Machine-learning estimates, not calculations

iridium (111) (Fm$\bar{3}$m)/LaGa$_2$ (0001) (P6/mmm) stack | ML-predicted r²SCAN+rVV10 | work of separation per unit area: 4 J m-2
Ba$_2$NF (10$\bar{1}$4) (R$\bar{3}$m)/copper tantalum sulfide (100) (P$\bar{4}$3m) stack | ML-predicted r²SCAN+rVV10 | work of separation per unit area: 1.4 J m-2
lutetium (10$\bar{1}$0) (P6$_3$/mmc)/germanium (111) (Fd$\bar{3}$m) stack | ML-predicted r²SCAN+rVV10 (remark: this method failed a lab check: work of separation) | work of separation per unit area: 2.9 J m-2
Na(110) on CoO-ended PtCoO2(01−11) (delafossite structure) | ML-predicted r²SCAN+rVV10 (remark: this method has passed no lab check, and failed one on pairs that react) | interface separation energy: 1.5 J m-2
palladium (111) (Fm$\bar{3}$m)/strontium metaantimonate (11$\bar{2}$0) (P$\bar{3}$1m) stack | ML-predicted r²SCAN+rVV10 (remark: this method failed a lab check: work of separation) | work of separation per unit area: 1.4 J m-2
Cmcm CrB(010) on Pm-3m CsPbBr3(100) | ML-predicted r²SCAN+rVV10 (remark: this method failed a lab check: work of separation) | work of separation per unit area: 1.2 J m-2
P6/mmm YGa2(0001) on Fm-3m Yb(110) | ML-predicted r²SCAN+rVV10 | work of separation per unit area: 2.1 J m-2
Ru$_2$Si (100) (Pnma)/InSiTe$_3$ (0001) (P$\bar{3}$1m) stack | ML-predicted r²SCAN+rVV10 (remark: this method failed a lab check: work of separation) | work of separation per unit area: 2.3 J m-2
P6/mmm SrAg5(0001) on Pca21 ZrO2(210) | ML-predicted r²SCAN+rVV10 (remark: this method failed a lab check: work of separation) | work of separation per unit area: 1.5 J m-2
Pm-3m HfIr3(111) on Pm-3m BaMoO3(111) | ML-predicted r²SCAN+rVV10 | work of separation per unit area: 4.4 J m-2
gold (100) (Fm$\bar{3}$m)/lanthanum tristannide (100) (Pm$\bar{3}$m) stack | ML-predicted r²SCAN+rVV10 | work of separation per unit area: 2.3 J m-2
scandium monogermanide (001) (Cmcm)/RbDyS$_2$ (0001) (R$\bar{3}$m) stack | ML-predicted r²SCAN+rVV10 (remark: this method failed a lab check: work of separation) | work of separation per unit area: 0.2 J m-2